Estimates for ideal, clean interfaces

Pm-3m CoAl(110) on P63/mmc Os(10-11) / ML-estimated r²SCAN+rVV10 / work of separation (WoS) 5.17 J/m2
rhombohedral B₆P(10-11)/α-GaF₃(01-12) / ML-estimated r²SCAN+rVV10 / work of separation (WoS) 2.16 J/m2
hexagonal Ta₂AlC(0001)/cubic ScB₁₂(111) / ML-estimated r²SCAN+rVV10 / work of separation (WoS) 8.12 J/m2
Fm-3m Rh(111) on P42/mnm MgSb2O6(100) / ML-estimated r²SCAN+rVV10 (remark: this method failed a lab check: work of separation) / work of separation (WoS) 1.82 J/m2